Estimates for ideal, clean interfaces

{"formula": "Fm-3m CaSe(100) on Pnma MoO3(100)", "xc": "ML-predicted r2SCAN+rVV10", "separation work [J m⁻²]": 0.4}
{"formula": "ScB2(10-11)/CoAl(110) stack", "xc": "ML-predicted r2SCAN+rVV10", "separation work [J m⁻²]": 3.71}
{"formula": "TmAu(110)/ScAlN2(110) [wurtzite (10-10)] stack", "xc": "ML-predicted r2SCAN+rVV10", "remark": "this method failed a lab check: work of separation", "separation work [J m⁻²]": 2.48}
{"formula": "Fm-3m Cu(100) on R-3c GaF3(01-12)", "xc": "ML-predicted r2SCAN+rVV10", "remark": "this method failed a lab check: work of separation", "separation work [J m⁻²]": 0.62}
{"formula": "YSi(111)/NbAs(101) stack", "xc": "ML-predicted r2SCAN+rVV10", "separation work [J m⁻²]": 2.1}
{"formula": "TiB2(0001)/MgCN2(11-20) stack", "xc": "ML-predicted r2SCAN+rVV10", "remark": "this method failed a lab check: work of separation", "separation work [J m⁻²]": 2.47}
{"formula": "TiAl(101)/CdF2(110) interface", "xc": "ML-predicted r2SCAN+rVV10", "remark": "this method failed a lab check: a work of adhesion's change between two substrates", "ideal work of separation (W_sep) [J m⁻²]": 2.13}
{"formula": "Ti5Al2C3(0001)/NbGa3(112) stack", "xc": "ML-predicted r2SCAN+rVV10", "separation work [J m⁻²]": 3.91}
{"formula": "Ir2P(111)/Hf5Te4(110) stack", "xc": "ML-predicted r2SCAN+rVV10", "separation work [J m⁻²]": 2.01}
{"formula": "W5Si3(100)/YB2(10-11) stack", "xc": "ML-predicted r2SCAN+rVV10", "separation work [J m⁻²]": 2.76}
{"formula": "HfN(100)/BiOI(001) stack", "xc": "ML-predicted r2SCAN+rVV10", "remark": "this method failed a lab check: work of separation", "separation work [J m⁻²]": 0.82}
{"formula": "CoAl(110)/TaO2(100) stack", "xc": "ML-predicted r2SCAN+rVV10", "separation work [J m⁻²]": 1.71}